Ta0.48Si0.38Al0.14O1.2N0.65 glass; ML-DFT-HSE06 (remark: a learned potential made the glass); estimated E_g including tail states 3.33 eV